Estimates for ideal, clean interfaces

Cmcm Zr3AlN(001) on Fm-3m CdF2(111) | ML-estimated r2SCAN+rVV10 (remark: this method failed a lab check: work of separation) | interfacial work of separation: 2.2 J/m2
tetragonal barium calcium tungstate (110) grown on cubic gallium arsenide (100) | ML-estimated r2SCAN+rVV10 | interfacial work of separation: 1.5 J/m2
monoclinic Pd$_{7}$Se$_{2}$(10$\bar{1}$) grown on tetragonal calcium molybdate (001) | ML-estimated r2SCAN+rVV10 (remark: this method failed a lab check: work of separation) | interfacial work of separation: 0.7 J/m2
tetragonal ditantalum silicide (101) grown on orthorhombic AgCu$_{2}$PS$_{4}$(010) | ML-estimated r2SCAN+rVV10 (remark: this method failed a lab check: work of separation) | interfacial work of separation: 2.5 J/m2
F-43m HoNiSb(110) on Fm-3m KI(110) | ML-estimated r2SCAN+rVV10 | interfacial work of separation: 0.5 J/m2
tetragonal silver aluminum sulfide (103) grown on cubic aluminum arsenide (110) | ML-estimated r2SCAN+rVV10 | interfacial work of separation: 1.1 J/m2
NaTl-type LiGa(100) grown on hexagonal scandium diboride (10$\bar{1}$1) | ML-estimated r2SCAN+rVV10 | interfacial work of separation: 2.2 J/m2
I4/mcm Hf2Ge(101) on Pm-3n Nb3Ge(100) | ML-estimated r2SCAN+rVV10 | interfacial work of separation: 4.1 J/m2
tetragonal trinickel phosphide (110) grown on cubic potassium chloride (100) | ML-estimated r2SCAN+rVV10 (remark: this method failed a lab check: work of separation) | interfacial work of separation: 0.4 J/m2
Fm-3m BaTe(100) on I4mm BaSrTi2O6(110) [perovskite (100)] | ML-estimated r2SCAN+rVV10 | interfacial work of separation: 0.7 J/m2
cubic magnesium stannide (110) grown on orthorhombic thorium diselenide (100) | ML-estimated r2SCAN+rVV10 | interfacial work of separation: 0.7 J/m2
Fm-3m Au(111) on P4/mmm NbIr(100) | ML-estimated r2SCAN+rVV10 | interfacial work of separation: 3.7 J/m2
AlB2-type ytterbium disilicide (10$\bar{1}$1) grown on bcc chromium(100) | ML-estimated r2SCAN+rVV10 | interfacial work of separation: 2.5 J/m2
orthorhombic Ru$_{5}$Si$_{3}$(100) grown on cubic calcium(100) | ML-estimated r2SCAN+rVV10 | interfacial work of separation: 3 J/m2
P-31c Ti6O(0001) on Fm-3m CeO2(111) | ML-estimated r2SCAN+rVV10 (remark: this method failed a lab check: work of separation) | interfacial work of separation: 3.9 J/m2
monoclinic lanthanum tantalate (100) grown on perovskite yttrium scandate (001) | ML-estimated r2SCAN+rVV10 | interfacial work of separation: 1.8 J/m2
palmierite-type barium orthovanadate (0001) grown on trigonal calcium iodide (0001) | ML-estimated r2SCAN+rVV10 | interfacial work of separation: 0.2 J/m2
cubic TaIr$_{3}$(111) grown on cubic magnesium stannide (110) | ML-estimated r2SCAN+rVV10 (remark: this method failed a lab check: work of separation) | interfacial work of separation: 2.8 J/m2
P63/mmc Tm(10-11) on P-3m1 HfSe2(0001) | ML-estimated r2SCAN+rVV10 (remark: this method failed a lab check: work of separation) | interfacial work of separation: 2.1 J/m2
cubic ZrMo$_{2}$(110) grown on hexagonal magnesium(0001) | ML-estimated r2SCAN+rVV10 | interfacial work of separation: 2.7 J/m2
hexagonal YCu$_{5}$(10$\bar{1}$0) grown on hexagonal cadmium(0001) | ML-estimated r2SCAN+rVV10 | interfacial work of separation: 1.8 J/m2
hexagonal niobium nitride (10$\bar{1}$1) grown on monoclinic tantalum diantimonide (20$\bar{1}$) | ML-estimated r2SCAN+rVV10 | interfacial work of separation: 2.6 J/m2
cubic Laves phase PrPt$_{2}$(110) grown on orthorhombic thallium fluoride (100) | ML-estimated r2SCAN+rVV10 (remark: this method failed a lab check: work of separation) | interfacial work of separation: 1.2 J/m2
orthorhombic FeAl$_{6}$(100) grown on delafossite PtCoO$_{2}$(01$\bar{1}$2) | ML-estimated r2SCAN+rVV10 | interfacial work of separation: 2.9 J/m2
F-43m GaN(110) on Fm-3m CaO(100) | ML-estimated r2SCAN+rVV10 | interfacial work of separation: 0.9 J/m2
cubic LaRh$_{2}$(110) grown on bcc vanadium(100) | ML-estimated r2SCAN+rVV10 | interfacial work of separation: 4.5 J/m2
orthorhombic indium phosphate (010) grown on wurtz-stannite AgCd$_{2}$GaS$_{4}$(110) | ML-estimated r2SCAN+rVV10 | interfacial work of separation: 0.7 J/m2
Pm-3m TbHg(100) on I-42m Cu2WS4(001) | ML-estimated r2SCAN+rVV10 (remark: this method failed a lab check: work of separation) | interfacial work of separation: 2.4 J/m2
P-3m1 PdTe2(0001) on P-3m1 Li2CeN2(0001) | ML-estimated r2SCAN+rVV10 (remark: this method failed a lab check: work of separation) | interfacial work of separation: 0.7 J/m2
P63/mcm Y5Ge3(0001) on R-3m RbSmSe2(0001) | ML-estimated r2SCAN+rVV10 (remark: this method failed a lab check: work of separation) | interfacial work of separation: 0.8 J/m2
calcium tungstate (112) (scheelite type)/barium(110) interface | ML-estimated r2SCAN+rVV10 (remark: this method failed a lab check: a work of adhesion's change between two substrates) | interfacial work of separation: 0.9 J/m2
tetragonal tungsten disilicide (001) grown on defect chalcopyrite zinc indium selenide (100) | ML-estimated r2SCAN+rVV10 (remark: this method failed a lab check: work of separation) | interfacial work of separation: 0.9 J/m2